Compound & Symmetry & Functional & Elastic modulus c11 [GPa] \\
\hline
Ni7Ge8 & No. 10 & ML-r²SCAN & 237 \\